Values estimated by a neural network for possibly hypothetical materials (not simulated directly)

1. CaY on amorphous Al2O3: ML-r2SCAN (remark: a learned potential made the glass; this method failed a lab check) effective work function 3.28 eV
2. Al3Ru on amorphous HfO2: ML-r2SCAN (remark: a learned potential made the glass; this method failed a lab check) effective work function 3.47 eV